Formula  Theory  Interfacial energy σ [J m⁻²]
calcium monosilicide/cadmium selenide (0001) interface  ML-r2SCAN meta-GGA  -1.86
V<sub>3</sub>Sb/gallium antimonide (110) interface  ML-r2SCAN meta-GGA  1.10
ZrCr<sub>2</sub>/InGaP<sub>2</sub>(001) interface  ML-r2SCAN meta-GGA  -0.61
TiFe/gallium phosphide (001) interface  ML-r2SCAN meta-GGA  0.48
yttrium dodecaboride/gallium arsenide (001) interface  ML-r2SCAN meta-GGA  1.61
SrVO<sub>3</sub>/silicon(111) interface  ML-r2SCAN meta-GGA  -2.02
NiSi on CdTe(110)  ML-r2SCAN meta-GGA  1.34
PtSn4 on diamond(110)  ML-r2SCAN meta-GGA  4.10